These calculated values have been blurred a little, so none is exact

According to approximate HSE06, Ti on Hf's site in monoclinic HfO2 (P21/c) has a 0/-1 charge-state transition energy above the VBM of 4.07 eV.